Rough figures, taken from calculations and perturbed at random.

We report the approximate dielectric-dependent hybrid+SOC valence band step from Ba0.5Sr0.5GeO3 to YScO3 for the junction between YScO3 and Ba0.5Sr0.5GeO3 on a (001) SrTiO3 substrate as about -0.09 eV.
Turning to the (Sn_Ga + As_Ga) complex in gallium arsenide, the approximate HSE06 hybrid DFT binding energy Eb (neutral pair from neutral constituents, positive means attraction) amounts to about 0.26 eV.
According to approximate HSE06 hybrid DFT, the binding energy Eb (neutral pair from neutral constituents, positive means attraction) for W on Hf's site next to interstitial O in monoclinic HfO2 (P21/c) equals 2.46 eV.
Note on Cl interstitial migration in boron arsenide (F-43m, cubic, zinc-blende, singly negative): 3D migration energy barrier Em with approximate HSE06 hybrid DFT is about 1.40 eV.
Within approximate r2SCAN+rVV10 with HSE06 band edges, the valence band step from PtSTe to PdS2 for monolayer PtSTe stacked on monolayer PdS2 (remark: this method failed a lab check: barrier for holes) comes to -0.98 eV.
Q: What is the approximate r2SCAN meta-GGA grain boundary segregation free energy for the Ru host with O solute at T = 400 K? A: about -1.1 eV.
For a system consisting of the (Zr_Hf + Si_Hf) complex in ferroelectric orthorhombic hafnium oxide, the approximate PBE0 binding energy Eb (Si_Hf[2-] + Zr_Hf[0] → (Si_Hf-Zr_Hf)[2-], positive means attraction) is 0.14 eV.
Based on approximate r2SCAN meta-GGA, the ΔE_seg (GaAs bulk → interface) for the O-on-As or O-on-P substitutional defect at the interface of In0.5Ga0.5P on (001) GaAs (0.78×10¹⁴ atoms/cm²) is estimated at about -0.54 eV.
The approximate r2SCAN meta-GGA number for the migration barrier Em in the [0 0 1] direction of In interstitial migration in alumina (R-3c, rhombohedral, corundum, singly positive) is about 1.61 eV.
The approximate r2SCAN meta-GGA value of the highest transition state energy for dopant hopping for vacancy-mediated vanadium diffusion on the Pt sublattice in platinum (remark: In r2SCAN the guest polarises the host, so that the supercell has 14 Bohr magnetons at the lowest form, and 4 at the saddle) is about 1.56 eV.
Applied to the (Y_Zr + Sc_Hf) complex in ordered Hf0.5Zr0.5O2 (Pc, monoclinic, alloy in an ordered configuration), approximate PBE0 gives the binding energy Eb (Sc_Hf[-] + Y_Zr[-] → (Sc_Hf-Y_Zr)[2-], positive means attraction) as about -0.11 eV.
If approximate HSE06 hybrid DFT is used for the (Sn_C + O_C) complex in carbon (Fd-3m, cubic), the resulting (0/-) charge transition level above the VBM is 3.3 eV.
